Neural-network predictions for materials that may not exist

We ran ML-r²SCAN on GaCuCoV (F-43m) and found that its bulk/shear modulus ratio is 3.11.
We ran ML-r²SCAN on a neutral vacancy on the Ir sublattice (V_{Ir}) in Ir8SnCo (P63/mmc) (Ir-rich) and found that its ΔM_net is 0.02 μB.